Calculated results with some random noise added

polar orthorhombic HfO2 (Pca21), H_i-Si_Hf by approximate DFT-HSE06 → binding energy (positive if they attract) (Fermi level at the host's own trapped hole's level) 0.2 eV